Output of a DFT surrogate for real and hypothetical materials (not first-principles results)

[ML-r2SCAN+rVV10] amorphous As30Te14S56 (at.%) (remark: a learned potential made the glass): density = 3.49 g/cm³
[ML-r2SCAN with HSE06's shift] amorphous Ge33Sb14Te53 (at.%) (remark: a learned potential made the glass; this method failed a lab check): predicted Tauc gap = 0.45 eV
[ML-r2SCAN+rVV10] Ga2Ag15BiTe4Se8 (R3m, #160): predicted band gap = 0.17 eV
[ML-r2SCAN+rVV10] amorphous Ge31Te13Se56 (at.%) (remark: a learned potential made the glass): formation energy = -0.15 eV/atom
[ML-r2SCAN meta-GGA] Mo3Bi (P63/mmc, #194): shear modulus = 46.8 GPa
[ML-r2SCAN+rVV10] Pt(111) deposited on Ru-terminated RuSi(111) (caesium chloride type) (remark: this method failed a lab check): work of separation = 3.97 J/m²
[ML-r2SCAN and r2SCAN+rVV10] C16H11ClO2 (Fmm2): static dielectric constant = 3.81
[ML-r2SCAN meta-GGA] Y3Ti2 (I-42m, #121): predicted band gap = 0.00 eV